Machine-learning estimates, not calculations

Compound; Method; Remark; Result
Ba2PbO4 (001) with a Ta5B6 (010) overlayer; ML-r2SCAN+rVV10; this method failed a lab check: work of separation; separation work 1.53 J m-2
I4/mmm In(101) on F-43m BN(111)B; ML-r2SCAN+rVV10; this method failed a lab check: work of separation; separation work 1.21 J m-2
ThIr5 (0001) with a PtTe (0001) overlayer; ML-r2SCAN+rVV10; -; separation work 2.3 J m-2
Co2FeAl (100) with a MnPt (101) overlayer; ML-r2SCAN+rVV10; -; separation work 3.94 J m-2
Al (001) deposited on La2O3 (0001); ML-r2SCAN+rVV10; this method failed a lab check: a work of adhesion's change between two substrates; ideal work of separation (W_sep) 1.11 J m-2
Hf2Ge (112) with a PtTe2 (0001) overlayer; ML-r2SCAN+rVV10; -; separation work 2.02 J m-2
HfMo2 (111) with a PdSb2 (100) overlayer; ML-r2SCAN+rVV10; -; separation work 3.34 J m-2
Ti2AlN (0001) with a PtIn2 (111) overlayer; ML-r2SCAN+rVV10; -; separation work 3.13 J m-2
NiAl (110) deposited on PdSi (011); ML-r2SCAN+rVV10; this method has passed no lab check, and failed one on pairs that react; ideal work of separation (W_sep) 2.49 J m-2
Cu2SiSe3 (010) with a LaPt2 (110) overlayer; ML-r2SCAN+rVV10; this method failed a lab check: work of separation; separation work 2.13 J m-2
AlWO4 (20-1) with a Na (110) overlayer; ML-r2SCAN+rVV10; this method failed a lab check: work of separation; separation work 1.66 J m-2
LaBO3 (101) with a TiSi (210) overlayer; ML-r2SCAN+rVV10; this method failed a lab check: work of separation; separation work 1.09 J m-2
Ca3Ti2O7 (100) with an InGaP2 (100) [zincblende (110)] overlayer; ML-r2SCAN+rVV10; -; separation work 0.82 J m-2
InGaN2 (110) [wurtzite (10-10)] with a TbTe (100) overlayer; ML-r2SCAN+rVV10; this method failed a lab check: work of separation; separation work 1.44 J m-2
Ir (001) deposited on BiOCl (001); ML-r2SCAN+rVV10; this method failed a lab check: a work of adhesion's change between two substrates; ideal work of separation (W_sep) 0.63 J m-2
B6As (0001) with a TiB2 (10-12) overlayer; ML-r2SCAN+rVV10; this method failed a lab check: work of separation; separation work 3.32 J m-2